crystal	space group	theory	plasma energy [eV]
Th10Bi7	P-31m	ML-r2SCAN+rVV10	2.63
Cr2 Rh2 Sb1 Te4 Y2	P3m1, trigonal	ML-r2SCAN meta-GGA	2.05
intermetallic Ti<sub>6</sub>TaIr<sub>5</sub>	Immm, orthorhombic	ML-r2SCAN meta-GGA	3.64
intermetallic Ba<sub>2</sub>PdPt	P-3m1, trigonal	ML-r2SCAN meta-GGA	1.82
intermetallic Ti<sub>2</sub>NiAl<sub>3</sub>	P4/mmm, tetragonal	ML-r2SCAN meta-GGA	3.74
Nb2ZnAl7	Cm	ML-r2SCAN meta-GGA	3.17
scandium hafnium zirconium germanide ScHfZr<sub>4</sub>Ge<sub>4</sub>	P4/m, tetragonal	ML-r2SCAN meta-GGA	2.63
intermetallic Ca<sub>3</sub>Cu<sub>7</sub>Ag<sub>2</sub>	R-3m, rhombohedral	ML-r2SCAN meta-GGA	4.83